Learned estimates of DFT results for materials that may not exist

ML-r2SCAN+rVV10 gives KB3Se5 in P21212 an effective mass of holes of 1.8 m₀.
ML-r2SCAN+rVV10 gives Pb2BaSe3 in Immm an effective mass of holes of 0.4 m₀.
ML-r2SCAN meta-GGA predicts that Ba3YSc2Ga4N9 in C2/c has an effective mass of holes of 1.6 m₀.
ML-r2SCAN meta-GGA gives KGdSiO4 in Pnma an effective mass of holes of 4 m₀.
ML-r2SCAN meta-GGA predicts that AlFeCsH6 in P312 has an effective mass of holes of 14 m₀.
ML-r2SCAN meta-GGA predicts that NaZn4P3 in R-3m has an effective mass of holes of 0.6 m₀.
ML-r2SCAN+rVV10 gives TaRb3Se4 in Pnma an effective mass of holes of 2.9 m₀.
ML-r2SCAN meta-GGA predicts that Ca5PN5 in Pbcm has an effective mass of holes of 2.6 m₀.
ML-r2SCAN meta-GGA gives BaCa(CO3)2 in P21/m an effective mass of holes of 3.0 m₀.
ML-r2SCAN+rVV10 predicts that MoYSe3 in P1 has an effective mass of holes of 2.2 m₀.
ML-r2SCAN meta-GGA gives SD-Li2PO2N an effective mass of holes of 5 m₀.
ML-r2SCAN+rVV10 predicts that Ga3InS5 in R32 has an effective mass of holes of 1.9 m₀.
ML-r2SCAN+rVV10 predicts that Ba3Sr9Sn2Ge6 in P1 has an effective mass of holes of 1.5 m₀.
ML-r2SCAN+rVV10 predicts that NaAsGeO3 in P21/m has an effective mass of holes of 1.9 m₀.
ML-r2SCAN+U predicts that CrAl7Ac4O18 in P-3 has an effective mass of holes of 12 m₀.
ML-r2SCAN meta-GGA gives MnCe2BaTe5 in I4/mcm an effective mass of holes of 9 m₀.
ML-r2SCAN+rVV10 gives C6H10Cl6O2 in P21/c an effective mass of holes of 8 m₀.
ML-r2SCAN+rVV10 predicts that Ag3Ca3P3Se4 in P-1 has an effective mass of holes of 0.9 m₀.
ML-r2SCAN meta-GGA gives Sn2Rb2Ge2O7 in P-3m1 an effective mass of holes of 2.2 m₀.
ML-r2SCAN meta-GGA predicts that lithium selenide in P43212 has an effective mass of holes of 1.5 m₀.
ML-r2SCAN meta-GGA gives Co2Fe3La5O15 in P1 an effective mass of holes of 1.1 m₀.
ML-r2SCAN+rVV10 predicts that ScGdRb2Cs4Br6Cl6 in I-4 has an effective mass of holes of 8 m₀.
ML-r2SCAN meta-GGA predicts that Ag3Co2NaC4O12 in P-1 has an effective mass of holes of 6 m₀.
ML-r2SCAN meta-GGA gives MoCu4O5 in C2/m an effective mass of holes of 2.9 m₀.
ML-r2SCAN meta-GGA gives OsK2CsO4 in I-4m2 an effective mass of holes of 25 m₀.
ML-r2SCAN+rVV10, averaged at 300 K gives CsLaY2F10 in I4/mmm an average effective mass of holes of 6 m₀.
ML-r2SCAN+U gives Li2PdVP2O10H2 in P-1 an effective mass of holes of 9 m₀.
ML-r2SCAN meta-GGA gives Ca2Cu2Se2Te2O13 in R3 an effective mass of holes of 14 m₀.
ML-r2SCAN+U gives TiFeMgSe4 in P41 an effective mass of holes of 3 m₀.
ML-r2SCAN+rVV10 predicts that Th3TeO8 in P3m1 has an effective mass of holes of 2.6 m₀.
ML-r2SCAN+rVV10 predicts that SrO10 in P4/mmm has an effective mass of holes of 3.0 m₀.
ML-r2SCAN meta-GGA predicts that silver perrhenate in I41cd has an effective mass of holes of 5 m₀.